Wherever a method is named below, the value is a machine-learned estimate of what it would give, not a calculation or measurement. Some random noise has been added.

Question: For amorphous HfSiO4 on Si(001) with Se substituting for Si at the interface (remark: an idealized interface; a learned potential made the glass), what is the dopant segregation energy (positive if the dopant prefers the semiconductor interior to every interface site) in ML-estimated r2SCAN? Answer: -2.4 eV.
In this work, the segregation energy (final minus initial energy as the dopant leaves the semiconductor interior for the best interface site) for the TiPt8 (relaxed from COD 1522696)/Si(110) heterointerface hosting interstitial Ta (remark: an idealized interface) at the ML-estimated r2SCAN level is -1.8 eV.
Turning to the LaB6 (relaxed from COD 2104747)/Si(001) heterointerface hosting an extra Nb atom between lattice sites (remark: an idealized interface), the ML-estimated r2SCAN interface segregation energy (lowest-energy interface site minus semiconductor bulk site) amounts to about -2.0 eV.
ML-estimated r2SCAN predicts the segregation energy per atom (most stable interface position minus a position inside the semiconductor) for a single Ti interstitial at the plane of contact between Na and Si(001) (remark: an idealized interface) to be about -1.1 eV.
The table lists the ML-estimated r2SCAN interfacial segregation energy (energy at the preferred interface site, taking the semiconductor interior as zero) for Hf at an interstitial site at an interface site in the Zr5Ge3/Ge(110) stack (remark: an idealized interface) as about -3.7 eV.
The table lists the ML-estimated r2SCAN minimum segregation energy (interface minus semiconductor interior, at the most favourable site) for B at an interstitial site at the boundary between Ge(001) and a film of Ni2P (remark: an idealized interface) as -2.94 eV.
For the Ta3Sn/Si(111) heterointerface hosting an extra Co atom between lattice sites (remark: an idealized interface), we find the ML-estimated r2SCAN interfacial segregation energy (energy at the preferred interface site, taking the semiconductor interior as zero) to be -2.58 eV.
Q: What is the ML-estimated r2SCAN interface segregation energy (referenced to the dopant inside the semiconductor, negative if the best interface site attracts it) for interstitial Sc at the plane of contact between Ni3Ge (Cu3Au type) and Si(110) (remark: an idealized interface)? A: about -2.6 eV.
Our ML-estimated r2SCAN estimate of the segregation energy (energy change on moving the dopant from inside the semiconductor to its most stable interface site) for the Au_i defect at the boundary between Si(001) and a film of Ni4B3 (remark: an idealized interface) is -2.6 eV.
The ML-estimated r2SCAN best-site segregation energy (interface minus semiconductor interior) for substitutional N on the Si site where MnSi meets SiGe(001) (remark: an idealized interface) is -2.2 eV.
Next is an interstitial Ag atom at the plane of contact between Mo2C and Si(110) (remark: an idealized interface), where ML-estimated r2SCAN puts the segregation energy at about -1.9 eV.
The ML-estimated r2SCAN value of the bulk-to-interface transfer energy (dopant energy at the best interface site minus that in the semiconductor) for YS (relaxed from COD 1539528) on Si(111) with one H atom in an interstitial position at the interface (remark: an idealized interface) is -1.3 eV.
The ML-estimated r2SCAN result for the segregation energy (minimum dopant energy over interface sites minus its energy within the semiconductor) of N on a host lattice site at the interface between W5Si3 and Si(111) (remark: an idealized interface) is about -2.5 eV.
ML-estimated r2SCAN dopant segregation energy for the V2C/Si(001) heterointerface hosting interstitial Cu (remark: an idealized interface): about -1.5 eV.
